Estimates, from a fitted model

For each compound: ML-estimated band gap [eV]; ML-estimated heat of formation [eV/atom]; ML-estimated shear modulus μ [GPa]; ML-estimated Debye temperature θ_D [kelvin]
Al0.32Ga0.68P = 2.36 -0.61 52 457
SrFeSe2 = 0.91 -1.30 21 221
Cu2Ga0.04Al1.96O5 = 2.80 -2.28 75 589
Ca2TiO3F2 = 3.50 -3.66 43 471
KZrCu0.95Na0.05Te3 = 0.41 -0.92 15 163
AlIn4Sb5 = 0.55 -0.18 24 218
Li6Si2S7 = 4.12 -1.32 19 384
Bi0.32Sb1.68Se2.73S0.27 = 1.02 -0.26 16 177
Gd2Cu0.94Mg0.06O4 = 1.57 -2.98 65 388
Ba7Nd3Sc2In3Te19 = 1.20 -1.51 18 175
Ba2AsBiSe5 = 1.20 -1.17 20 190
RbLuCdTe3 = 1.78 -1.15 12 140
Ge0.06Te0.01Pb0.94Se0.99 = 0.23 -0.48 26 170
TlH4NF4 (I4_1/a) = 5.25 -1.30 6.2 182
SrTlClO2 (P2_1/m) = 2.64 -1.93 23 232
KTmSe2 = 3.22 -1.98 26 237
Bi4Si2.15Pb0.85O12 = 3.23 -1.89 41 314
CsSn0.08Ge0.92I3 = 1.60 -0.95 7.2 124
K2DyCu3Te3.8Se0.2 = 1.19 -0.87 16 181
CsSn0.95Te0.05Br3 = 1.74 -1.36 8 136
Ba0.9Ca0.1Sr2As2 = 1.49 -1.28 20 209
HfS1.94Te0.06 (P-3m1) = 1.71 -1.75 27 231
Rb0.75VAg0.25I2O8 = 2.19 -1.07 18 242
EuGa2Se3.7S0.3 = 2.25 -1.27 21 214